A fitted model's guesses for real and hypothetical materials (not simulated directly).

formula; symmetry; functional; ΔE_f [eV/atom]
BiNd2N; P4/mmm, no. 123; ML-DFT (r2SCAN); -1.31
NbYBN; C2, no. 5; ML-DFT-PBEsol; -1.11
TiGaBiS5; P3, no. 143; ML-DFT (r2SCAN); -0.89
AgK2AsI6; R-3, no. 148; ML-r²SCAN+rVV10; -0.79
Pt2SnCo2Sc4Hf; I4122, no. 98; ML-DFT (r2SCAN); -0.76
CsU2O6; Fd-3m; ML-DFT (r2SCAN); -3.24
SrIrSn5; P4/mmm; ML-DFT (r2SCAN); -0.30
AuPt4; R-3m, no. 166; ML-optB86b-vdW; 0.03
Sc3Bi3B2Se9S2; Pbcm; ML-optB86b-vdW; -0.87
Co4In8Zn6Ca5; C2/m, no. 12; ML-DFT (r2SCAN); -0.22
ReGd2B6; Pbam, no. 55; ML-DFT (r2SCAN); -0.63
AgAsO3; P-1, no. 2; ML-DFT (r2SCAN); -0.93
Ba2AgRuS6; Pmc21; ML-DFT (r2SCAN); -1.11
Ba3Co3PaSn2O14; P321; ML-DFT (r2SCAN); -2.31
Ca6Ag2In; Immm; ML-DFT (r2SCAN); -0.28
InGa2AlO6; P63/mcm; ML-SCAN; -2.30